# Properties predicted by machine learning for materials that may not exist

We ran ML-r2SCAN+rVV10 with HSE06 band edges on Pnma SnSe(100) on R-3c Al2O3(01-12) and found that its hole barrier from SnSe into Al$_2$O$_3$ is 3.53 eV. We ran ML-r2SCAN+rVV10 on a Fe(110) coating on bixbyite-structured In$_2$O$_3$(110) (remark: this method failed a lab check) and found that its interfacial work of separation is 2.32 J/m². We ran ML-r2SCAN+U+rVV10 and HSE06 on FeGe2(AlO3)2 (C2/m) and found that its electronic dielectric constant is 3.83. When the (10-11) surface of Ti2FeC (P63/mmc) is calculated with ML-DFT-r2SCAN, the surface energy is 2.10 J/m². We ran ML-DFT-r2SCAN on CsLa(SeO4)2 (C2/m) and found that its average electron effective mass is 0.76 mₑ. When In replacing Cd in Cd$_3$ZnTe$_4$ (No. 121) (growth conditions giving the lowest defect formation energy) is calculated with ML-r2SCAN+rVV10 with HSE06 band edges (remark: further charges may be stable), the midgap formation energy is 0.05 eV. We ran ML-DFT-HSE06 on Cl replacing O in TiSn$_3$O$_8$ (No. 71) (remark: further charges may be stable) and found that its E(1+/0) - E$_{VBM}$ is 3.14 eV. When C$_{12}$H$_{14}$Br$_2$CdN$_2$ (No. 14) is calculated with ML-DFT-HSE06, the electronic dielectric constant is 2.98. We ran ML-r2SCAN+U on MgNi$_{11}$Mo$_{12}$O$_{48}$ (No. 65) and found that its bulk modulus B is 129 GPa. We ran ML-r2SCAN+rVV10 on AgH$_{10}$C$_8$N$_3$O$_4$ (No. 14) and found that its average electron effective mass is 4.6 mₑ. We ran ML-r2SCAN+rVV10 with HSE06 band edges on a K(110) coating on MgWO$_4$(010) and found that its Schottky barrier to the conduction band is 0.22 eV. We ran ML-r2SCAN+rVV10 with HSE06 band edges on a Sn(100) coating on BiOCl(001) and found that its Schottky barrier to the conduction band is -0.08 eV. When a neutral N vacancy in Hf$_8$C$_4$N (No. 166) (μ_N at the N-rich limit) is calculated with ML-DFT-r2SCAN, the formation enthalpy is 3.94 eV. When MoPd$_6$Mg (No. 123) is calculated with ML-DFT-r2SCAN, the bulk modulus B is 180 GPa. When VO(HCO$_2$)$_2$ (No. 90) is calculated with ML-r2SCAN+U (remark: without LO-TO splitting), the top zone-centre optical mode is 3230 cm-1. When SrPd (No. 63) is calculated with ML-DFT-r2SCAN, the bulk modulus B is 41.7 GPa.